Approximate values: calculated results with some random noise added.

For reference, the approximate HSE06 + spin-orbit coupling VBO (Ge₀.₉₆₈₇₅Sn₀.₀₃₁₂₅ relative to AlAs₀.₅₆₂₅P₀.₄₃₇₅) for the Ge₁₋ₓSnₓ (x = 0.03125)–AlAs₁₋ₓPₓ (x = 0.4375) heterointerface (substrate: Ge(110)) is 1.47 eV.
For the MoₓW₁₋ₓTe₂ (x = 0.25)/BiOBr vdW heterojunction (remark: unreliable, as it has next to no gap; this method failed a lab check: barrier for holes), the VBO (BiOBr relative to Mo₀.₂₅W₀.₇₅Te₂) at the approximate r2SCAN+rVV10 with HSE06 band edges level of theory is -3.81 eV.
The approximate r2SCAN data give the vacancy formation energy E_f for Zr migration by the vacancy mechanism in Ti (P63/mmc, hcp, on Ti's site, paired with a vacancy of Ti) as 2.46 eV.
The short answer is that the approximate PBE0 (3+/1+) CTL above the VBM for the (Hf_{Si}–Si_{N}) defect complex in beta-Si₃N₄ (P6₃/m, no. 176) (remark: Hf_Si–Si_N(+3) may not be converged) is 1.9 eV.
